Surrogate-model predictions for known or invented materials (not first-principles results):

| formula | space group | system | theory | remark | acceptor ionization energy (-/0) [eV] |
|---|---|---|---|---|---|
| cubic AlIn<sub>7</sub>P<sub>8</sub> | F-43m | Mg-for-In substitution (Mg<sub>In</sub>) | ML-HSE06 | further charges may be stable | 0.05 |